To the reader: each result here is what a machine-learned model estimates the named functional would give, not a calculation or measurement. Some random noise has been added.

Method: surrogate HSE06; property: pairing energy (neutral defects, energy cost of separating the pair); structure: the vanadium interstitial adjacent to As incorporated on the F sublattice in cubic CaF2; value: 5.5 eV.
For the Ag (001)/rutile-structured IrO₂ (100) boundary decorated with B at an areal density of 3.5 nm^-2 (remark: this method has passed no lab check, and failed one on pairs that react), the relaxed work of separation (cost per unit area of detaching the film, with the impurity on the more favourable face) expected from surrogate r2SCAN+rVV10 is 1.13 J m-2.
Modelling Cl on O's site next to interstitial Li in alpha-SnO (P4/nmm) with surrogate HSE06, one finds that the E_bind (neutral pair from neutral constituents, positive if bound) is 0.5 eV.
At the surrogate HSE06 level, the E_bind (energy cost of separating the pair) for neutral defects for In on Si's site next to W on Si's site in zinc-blende SiGe (F-43m, an ordered alloy) is 0.9 eV.
The short answer is that the surrogate r²SCAN interface segregation energy (lowest-energy interface site minus semiconductor bulk site) for interstitial H at the junction of Hf and Si (110) (remark: an idealized interface) is about -2.3 eV.
The segregation energy (energy change on moving the dopant from inside the semiconductor to its most stable interface site) for the Be (hcp)/Si (110) heterointerface hosting an extra Ru atom between lattice sites (remark: an idealized interface), according to surrogate r²SCAN, is about -2.20 eV.
The value we adopt for the surrogate HSE06 binding energy (energy released on pairing) for neutral pair from neutral constituents of the S-Li pair (S_O–Li_i) in magnesium oxide (Fm-3m) is 0.6 eV.
In this work, the relaxed work of separation (cost per unit area of detaching the film, with the impurity on the more favourable face) for FeB-structured HfSi (210) coated with Sn (100), with 3/4 ML of N at the boundary (remark: not checked against measurements) at the surrogate r²SCAN level is about 0.8 J m-2.
The table lists the surrogate HSE06 binding energy (positive if they attract) (between neutral defects) for the tungsten interstitial next to the nickel interstitial in GaP as about 0.9 eV.
Turning to Bi (0001) on Fe2P-structured Pd₂Si (101̄1) with 9.4 atoms of F per square nanometre where the two meet (remark: this method has passed no lab check, and failed one on pairs that react), the surrogate r2SCAN+rVV10 film-substrate work of separation (including relaxation, with the impurity remaining on the surface where it is more stable) amounts to about 0.5 J m-2.
According to surrogate r²SCAN, the segregation energy for Be on the Si sublattice at the GdSi/Si (110) interface (remark: an idealized interface) equals -1.7 eV.
Here the work of separation for Re (0001) on zircon-structured YVO₄ (100) with a sheet density of 7.9e14 Zr atoms per cm² where the two meet (remark: not checked against measurements) is given by surrogate r²SCAN as about 2.39 J m-2.
Note that the surrogate r²SCAN film-substrate work of separation (including relaxation, with the impurity remaining on the surface where it is more stable) for Al₃Sc (111) on delafossite-structured PtCoO₂ (011̄2) with an amount of H equivalent to 0.88 ML where the two meet (remark: not checked against measurements) is about 1.90 J m-2.
